Estimates for ideal, clean interfaces

| Crystal | Method | Remark | Work of separation [J/m²] |
|---|---|---|---|
| tetragonal TiSb2(112) grown on orthorhombic BaSiO3(001) | surrogate r2SCAN+rVV10 | this method failed a lab check: work of separation | 1.2 |
| P-6m2 MoC(10-11) on F-43m TiNiSn(110) | surrogate r2SCAN+rVV10 | this method failed a lab check: work of separation | 3.48 |